All results below come from a machine-learned surrogate that estimates what the named method would give; none is a calculation or measurement. Some random noise has been added.

The separation energy per unit area (after relaxation, impurity kept on the side that minimizes the energy) for a layer of indium (101) on a substrate of TiSi-terminated pentatitanium trisilicide (0001) (Mn5Si3 structure) with 8.4 atoms/nm² of N sandwiched between them (remark: this method has passed no lab check, and failed one on pairs that react), according to surrogate r2SCAN+rVV10, is about 1.15 J m⁻².
For reference, the surrogate r²SCAN interfacial work of separation for the interface between tantalum (110) and zirconium nitride (001) (rock salt structure) containing S at 2/3 monolayer coverage (remark: not checked against measurements) is 1.31 J m⁻².
Applied to tin (100) bonded to cobalt disilicide (110) (fluorite structure) with Ti at 1/3 monolayer coverage in between (remark: this method has passed no lab check, and failed one on pairs that react), surrogate r2SCAN+rVV10 gives the film-substrate work of separation (including relaxation, with the impurity remaining on the surface where it is more stable) as about 1.80 J m⁻².
If you need the relaxed separation work for ruthenium (0001)/molybdenum trioxide (100) (molybdite structure) with 1.2e15 atoms/cm² of S between film and substrate (remark: this method failed a lab check: a work of adhesion's change between two substrates), surrogate r2SCAN+rVV10 gives 0.5 J m⁻².
In the case of the rhodium (111)-on-titanium dioxide (110) (rutile structure) interface carrying a sheet density of 1.3e15 C atoms per cm² (remark: this method failed a lab check: a work of adhesion's change between two substrates), the separation energy per unit area (after relaxation, impurity kept on the side that minimizes the energy) from surrogate r2SCAN+rVV10 is 1.17 J m⁻².
According to surrogate r²SCAN, the relaxed separation work (lower of the values for leaving the impurity on the film or on the substrate) for a layer of Al3Sc (111) on a substrate of silicon carbide (11-20) (4H structure) with C at 8.4 atoms per nm² sandwiched between them (remark: not checked against measurements) equals 2.6 J m⁻².
In this work, the interfacial work of separation for tungsten (110) on niobium nitride (110) (rock salt structure) with S impurities at 9.7e14 cm⁻² where the two meet (remark: this method has passed no lab check, and failed one on pairs that react) at the surrogate r2SCAN+rVV10 level is 1.58 J m⁻².
Estimated relaxed separation energy per unit area for molybdenum diboride (10-14) (rhombohedral molybdenum diboride structure) covered first with 0.40 ML of B and then with indium (101) (remark: this method has passed no lab check, and failed one on pairs that react) (surrogate r2SCAN+rVV10): about 1.6 J m⁻².
Our surrogate r2SCAN+rVV10 estimate of the relaxed film-substrate work of separation for the lanthanum (111)-on-palladium monosilicide (011) (MnP structure) interface carrying 11.1 atoms/nm² of F (remark: this method has passed no lab check, and failed one on pairs that react) is 2.6 J m⁻².
Property: relaxed work of separation (impurity left on the energetically preferred surface); system: the titanium nitride (001)-on-molybdenum disilicide (001) (molybdenum disilicide structure) interface carrying H at a coverage of 0.20 ML (remark: not checked against measurements); surrogate r²SCAN value: 0.55 J m⁻².
Within surrogate r2SCAN+rVV10, the relaxed work of separation (impurity left on the energetically preferred surface) for the ruthenium aluminide (110)/molybdenum monoboride (112) (α-MoB structure) interface with 2.6e14 Cr atoms per square centimetre (remark: this method has passed no lab check, and failed one on pairs that react) comes to 4.25 J m⁻².
Question: For palladium (111) on niobium pentoxide (111) (B-type pentoxide structure) with N at 0.33 monolayer coverage where the two meet (remark: not checked against measurements), what is the film-substrate work of separation (including relaxation, with the impurity remaining on the surface where it is more stable) in surrogate r²SCAN? Answer: 0.13 J m⁻².
